formula, space group, case, method, remark, result
Hf20Sc10.2Si2.5Zr2.5O65 glass, -, -, ML-r2SCAN+rVV10, a learned potential made the glass, Young's modulus (Y) 140 GPa
palladium in iridium at 800 K, -, -, ML-r2SCAN, -, ΔG_seg at grain boundaries -0.3 eV
LuNb3O6, P63/mcm, "neutral O vacancy, O-rich", ML-r2SCAN, -, formation energy E_f 5.8 eV
largely disordered Zn3Al on amorphous Al2O3, -, -, ML-r2SCAN, a learned potential made the glass, unrelaxed work of separation 1.3 J m-2
Cu3MgRh2O6, "Amm2, No. 38", -, ML-PBEsol, -, G-modulus 43 GPa
amorphous 87.7SiO₂·7B₂O₃·5.3TiO₂, -, -, ML-r2SCAN with HSE06's shift, a learned potential made the glass; this method failed a lab check, predicted Tauc gap energy ET 5.5 eV
Ba3SiP6, "Imm2, No. 44", La replacing Ba, ML-HSE06, further charges may be stable, ε(+1/0) − Ev 1.5 eV
Pu2ZrBi4O12 (103) surface, "P4mm, No. 99", -, ML-r2SCAN+rVV10, -, specific surface energy 1.0 J m-2
Hg3As4O12I2 (001) surface, "P-1, No. 2", from the bulk band edges, ML-HSE06, -, ionization potential 7.3 eV
Ca3Cr/HfSiO4, -, -, ML-r2SCAN, a learned potential made the glass; this method failed a lab check, effective work function 3.7 eV
RbBrCl, "I4/mmm, No. 139", -, ML-r2SCAN+rVV10, -, effective mass of electrons 1.5 m0
single-layer ZrSe2/Sb(01-12), -, -, ML-r2SCAN+rVV10 with HSE06 band edges, this method failed a lab check, Schottky barrier height for electrons 0.2 eV
NaCuF4, "I4/mcm, No. 140", evaluated at temperature T = 300 K, ML-r2SCAN, -, isotopically pure lattice thermal conductivity 2.0 W/m·K
trigonal Ge2As2Te5(0001)/β-Ba2TiO4(001) junction, -, -, ML-r2SCAN+rVV10 with HSE06 band edges, -, valence band offset ΔEv (positive if lower in the substrate) 1.1 eV
Ca2ScRhF10, "C2/m, No. 12", -, ML-r2SCAN, -, bulk modulus B 76 GPa
single-layer GaSe/IrO2(110), -, -, ML-r2SCAN+rVV10 with HSE06 band edges, this method failed a lab check, Schottky barrier height for electrons 2.3 eV
AuOCl, R-3, -, ML-HSE06, -, predicted electronic band gap 2.5 eV
Sr3AgSbO6, R-3c, at 300 K, ML-r2SCAN, -, isotopically pure lattice thermal conductivity 2.2 W/m·K
Sr(AsF6)F, "P-1, No. 2", -, ML-r2SCAN and r2SCAN+rVV10, -, optical permittivity ε_opt 2.1
Y8Sb3Te4, "I-42m, No. 121", -, ML-r2SCAN+rVV10, -, bulk modulus B 66 GPa
Mg3In2Ge4Se15, "Pnma, No. 62", -, ML-r2SCAN, -, optical permittivity ε_opt 6.5
Mg2HfSnN4, P2/m, Hf on N's site, ML-HSE06, further charges may be stable, ε(0/-1) − Ev 2.4 eV
scandium vanadate (ScVO4), "I4_1/a, No. 88", Co replacing Sc, ML-r2SCAN with HSE06 band edges, further charges may be stable, ε(0/-1) − Ev 1.8 eV
amorphous Si48Co35Bi17 oxide, -, -, ML-r2SCAN+rVV10, a learned potential made the glass, Young's modulus (Y) 62 GPa